Rough figures, taken from calculations and perturbed at random

Formula & Symmetry & System & Functional & Remark & Result \\
\hline
bulk hexagonal BN & - & one H atom in an interstitial position as a nearest neighbour of an extra H atom between lattice sites & approximate HSE06 & - & reaction energy gain for H_i(-1) + H_i(-1) → H_i–H_i(-2) -0.52 eV \\
bixbyite In2O3 & Ia-3 & Al on In's site next to Zn on In's site & approximate HSE06 & - & binding energy with the Fermi level at the conduction band's bottom 0.02 eV \\
polar orthorhombic HfO2 & Pca21 & substitutional Sc on the Hf sublattice next to a V_O vacancy & approximate HSE06 & - & E_B (neutral) 3.75 eV \\
4H-SiC & - & carbon in place of one silicon atom beside boron replacing a silicon atom & approximate HSE06 & - & neutral complex dissociation energy 0.24 eV \\
HfZrO4 & Pc & single Si atom replacing Hf with F at a site normally held by O as its nearest neighbour, an ordered alloy & approximate HSE06 & some electrons of F_O–Si_Hf(-5) may be the host's own; F_O–Si_Hf(-5) may not be converged; some electrons of Si_Hf(-2) may be the host's own & fixed-charge binding energy (q = -5) 0.86 eV \\
diamond cubic Si & Fd-3m & H_i interstitial beside a vacant Si site & approximate HSE06 & - & binding energy (positive if they attract) (between neutral defects) 2.57 eV \\
m-ZrO2 & - & La at a site normally held by Zr as a nearest neighbour of the Y_Zr substitutional defect & approximate HSE06 & - & binding energy associated with La_Zr(0) + Y_Zr(0) → La_Zr–Y_Zr(0) 0.95 eV \\
diamond-cubic Ge & Fd-3m & Li at an interstitial site next to the Sn-on-Ge substitution & approximate HSE06 & - & binding energy (positive if they attract) (Sn_Ge(0) + Li_i(+1) → Sn_Ge–Li_i(+1)) -0.37 eV \\
wurtzite GaN & P63mc & missing Ga atom next to an extra, interstitial F atom & approximate HSE06 & v_Ga–F_i(-4) may not be converged; v_Ga–F_i can rearrange into a lower defect & transition level below conduction band (-2/-4) 0.72 eV \\
2H-WSe2 & P63/mmc & Cl_Se-Cl_Se complex & approximate HSE06 & Cl_Se–Cl_Se(+2) has its parts in two layers & energy of the +2/0 transition above the valence band top 0.22 eV \\
beta-Ga2O3 & C2/m & H_i defect adjacent to the Fe-on-Ga substitution & approximate HSE06 & - & association energy for Fe_Ga(-1) + H_i(+1) → Fe_Ga–H_i(0) 0.99 eV \\
wurtzite AlN & P63mc & O_N-V_N complex & approximate HSE06 & - & binding energy (positive if they attract) (O_N(0) + v_N(-1) → O_N–v_N(-1)) 1.86 eV \\
low quartz (SiO2) & - & nearest-neighbor pair of Sn at a Si site and Mg at a Si site & approximate HSE06 & the host may rearrange around Mg_Si–Sn_Si(0); the host may rearrange around Mg_Si(0) & binding energy of the 0 complex 1.69 eV \\
rock-salt MgO & - & N in place of one O atom paired with a H_i interstitial & approximate HSE06 & - & complex binding energy for total charge -2 -0.13 eV \\
rutile SnO2 & - & Ta_Sn substitutional defect in the first coordination shell of Zn substituting for Sn & approximate HSE06 & - & defect-pair binding energy for Ta_Sn(+1) + Zn_Sn(0) → Ta_Sn–Zn_Sn(+1) 0.46 eV \\
InGaZnO4 & P2/m & complex of tin substituting for indium and a V_In vacancy, an ordered alloy & approximate HSE06 & the host may rearrange around v_In(0) & binding energy with pair and constituents neutral 1.93 eV \\
GeO2 & - & Mo on interstitial sites carrying total charge +2, α-quartz, unpaired electrons: 2 & approximate r2SCAN & - & migration energy (along [0 0 1]) 1.57 eV \\
CaF2 & Fm-3m & V_F vacancy paired with a H atom at an interstitial site & approximate HSE06 & the atom fills the vacancy & binding energy of the neutral pair 4.24 eV \\
β-Si3N4 & - & substitutional B on the Si site directly beside one Mg atom in place of a host Si atom & approximate HSE06 & the host may rearrange around B_Si–Mg_Si(+1) & association energy for B_Si(0) + Mg_Si(0) + h⁺ → B_Si–Mg_Si(+1) 1.1 eV \\
α-Al2O3 & - & complex of a C atom occupying an O site and Zr at an Al site & approximate HSE06 & - & transition level above valence band (+2/+1) 2.77 eV \\